Output of a DFT surrogate:

ML-r2SCAN gives BaPu2In8SbPd (space group P4/mmm) a plasma energy of 2.53 eV.

ML-r2SCAN predicts that Al5Mg7Ca (space group Imm2, no. 44) has a plasma energy of 5.12 eV.

ML-r2SCAN gives Ir2In11Sc10Ba (space group Pmmm, no. 47) a plasma energy of 2.60 eV.

ML-r2SCAN predicts that Pt2GdCa (space group P4/mmm, no. 123) has a plasma energy of 5.34 eV.

ML-r2SCAN gives InZn2La3 (space group Cmmm, no. 65) a plasma energy of 3.19 eV.

ML-r2SCAN gives GaInZn2TlCa7 (space group Fm-3m, no. 225) a plasma energy of 2.89 eV.

ML-r2SCAN gives Ag4Ca12Sr3Ba (space group R32, no. 155) a plasma energy of 2.07 eV.

ML-r2SCAN gives CuEr4S3 (space group Cmmm, no. 65) a plasma energy of 3.22 eV.

ML-r2SCAN predicts that Rh12PtZn3 (space group P4/mmm) has a plasma energy of 4.60 eV.

ML-r2SCAN gives Zr3Fe4Ge2 (space group P-62m) a plasma energy of 2.18 eV.

ML-r2SCAN+rVV10 predicts that La5SeS4 (space group P6/mmm, no. 191) has a plasma energy of 4.26 eV.

ML-r2SCAN gives Ru20Nb3TaZr16 (space group P4/mmm, no. 123) a plasma energy of 4.05 eV.

ML-r2SCAN gives ZnFe4Mn (space group P2/c, no. 13) a plasma energy of 4.54 eV.

ML-r2SCAN predicts that ZnPdZr (space group P6_3/mmc, no. 194) has a plasma energy of 4.77 eV.

ML-r2SCAN gives GaLa5Y6 (space group Cmmm, no. 65) a plasma energy of 2.29 eV.

ML-r2SCAN gives Nb3Se4 (space group P6_3/m, no. 176) a plasma energy of 1.65 eV.